Learned estimates of DFT results for real and hypothetical materials (not first-principles results):

Calculations on triclinic C14H10I4Fe2N8 (P1, #1) with ML-r2SCAN+rVV10 yield a hole mass of 10.4 m_e.